Surrogate-model predictions for known or invented materials (not calculations):

When GaB2Y (space group Fmm2) is calculated with ML-r2SCAN meta-GGA, the lightness (L*) is 74.3.
When La8CuTe7 (space group Fm-3m, no. 225) is calculated with ML-r2SCAN+rVV10, the lightness (L*) is 50.0.
We ran ML-r2SCAN+rVV10 on YNiSb2 (space group I4/mmm, no. 139) and found that its lightness (L*) is 73.6.
When ZrNiPd (space group Pnma, no. 62) is calculated with ML-r2SCAN meta-GGA, the lightness (L*) is 78.2.
When Mg3Ga2NiGe2Pd4 (space group Ibam, no. 72) is calculated with ML-r2SCAN meta-GGA, the lightness (L*) is 81.7.
When Ba12Cu6Ga (space group Im-3, no. 204) is calculated with ML-r2SCAN meta-GGA, the lightness (L*) is 75.2.
When ZrNb3Ga2N2 (space group P3m1, no. 156) is calculated with ML-r2SCAN meta-GGA, the lightness (L*) is 77.6.
When LaInGa2 (space group P4/mmm, no. 123) is calculated with ML-r2SCAN+rVV10, the lightness (L*) is 89.0.